Within ML-r²SCAN+rVV10, 86.9In₂O₃–13.1CaO glass (mol%) (remark: a learned potential made the glass) is found to have a Young's modulus of 106 GPa.
Within ML-RPBE, a (001)-oriented Ni₂Al₂Be surface [I4/mmm] is found to have an adsorption energy of N by RPBE of -0.75 eV.
Within ML-DFT (PBEsol), a (310)-oriented CaRhGa₃ surface [Cmcm] is found to have a surface energy of 1.14 J/m².
Within ML-r2SCAN meta-GGA, La₆Co₂Cu [Immm] is found to have a shear modulus of 12.9 GPa.